## AgO6Sr2W (C2/m)
ML-r2SCAN and HSE06 results
highest infrared intensity among the vibrational modes: 2666 km/mol

## Cr3GaHg2Se8 (R-3m)
ML-r2SCAN and PBEsol+U results
highest infrared intensity among the vibrational modes: 1045 km/mol

## PrTe6Y3 (P2_1/m)
ML-r²SCAN results
highest infrared intensity among the vibrational modes: 662 km/mol

## TiHg2O2S4 (P3m1)
ML-r2SCAN+U+rVV10 and HSE06 results
highest infrared intensity among the vibrational modes: 3369 km/mol

## Cu2MgNb2O8 (P1)
ML-r2SCAN and HSE06 results
highest infrared intensity among the vibrational modes: 1734 km/mol

## SSe2Sr3 (P-3m1)
ML-r2SCAN+rVV10 and r2SCAN results
highest infrared intensity among the vibrational modes: 654 km/mol

## ClOY (Pmmn)
ML-r²SCAN results
highest infrared intensity among the vibrational modes: 770 km/mol

## Zn3SrO4 (Pmn21)
ML-r²SCAN results
highest infrared intensity among the vibrational modes: 976 km/mol

## BiCaFS2 (P4/nmm)
ML-r2SCAN+rVV10 and r2SCAN results
highest infrared intensity among the vibrational modes: 2668 km/mol

## Ag2BeGeSe4 (I-4)
ML-r²SCAN results
highest infrared intensity among the vibrational modes: 768 km/mol

## Ba12Ge3O4Sn (Pnma)
ML-r2SCAN+rVV10 and r2SCAN results
highest infrared intensity among the vibrational modes: 1747 km/mol

## BaCdB2O5 (P-1)
ML-r²SCAN results
highest infrared intensity among the vibrational modes: 1775 km/mol

## Ba7Li4O24SrW4 (C2/m)
ML-r2SCAN and HSE06 results
highest infrared intensity among the vibrational modes: 4109 km/mol

## Al4N2S3 (C2/m)
ML-r²SCAN results
highest infrared intensity among the vibrational modes: 1985 km/mol

## Ni2Mg(PO4)2 (P1)
ML-r2SCAN and HSE06 results
highest infrared intensity among the vibrational modes: 1383 km/mol

## Ba2CaCoCr2F14 (C2/c)
ML-r2SCAN+U and HSE06 results
highest infrared intensity among the vibrational modes: 707 km/mol

## Ba3CaMg2N4 (P6/mmm)
ML-r²SCAN results
highest infrared intensity among the vibrational modes: 3167 km/mol

## Ag2CaSiSe4 (I-4)
ML-r²SCAN results
highest infrared intensity among the vibrational modes: 668 km/mol

## Ir5O15Sr6 (R32)
ML-r²SCAN results
highest infrared intensity among the vibrational modes: 3345 km/mol

## Ga2P4Sr3 (C2/c)
ML-r²SCAN results
highest infrared intensity among the vibrational modes: 955 km/mol

## Al2CCaO6 (C2)
ML-r²SCAN results
highest infrared intensity among the vibrational modes: 1478 km/mol

## O4ScTa (Cmc2_1)
ML-r2SCAN+rVV10 and r2SCAN results
highest infrared intensity among the vibrational modes: 1811 km/mol

## As6Ba2CaO12 (R-3c)
ML-r²SCAN results
highest infrared intensity among the vibrational modes: 3330 km/mol

## BeFe3Mg6Mo4O22 (Cmcm)
ML-r²SCAN results
highest infrared intensity among the vibrational modes: 2888 km/mol

## Sr3SeO6 (Cc)
ML-r²SCAN results
highest infrared intensity among the vibrational modes: 738 km/mol

## CdSb2 (P43212)
ML-r²SCAN results
highest infrared intensity among the vibrational modes: 46 km/mol

## Ba3F16Mg4Zn (P-1)
ML-r²SCAN results
highest infrared intensity among the vibrational modes: 679 km/mol

## As2HfO7 (P2_1/c)
ML-r²SCAN results
highest infrared intensity among the vibrational modes: 1608 km/mol

## P2Rb2Sn (Ibam)
ML-r2SCAN+rVV10 and r2SCAN results
highest infrared intensity among the vibrational modes: 683 km/mol

## ClCoLuO6 (P-31c)
ML-r2SCAN+U results
highest infrared intensity among the vibrational modes: 2760 km/mol

## SnZrO3 (Cm)
ML-r²SCAN results
highest infrared intensity among the vibrational modes: 1076 km/mol

## As4Ba3In2 (Pnnm)
ML-r2SCAN+rVV10 and r2SCAN results
highest infrared intensity among the vibrational modes: 518 km/mol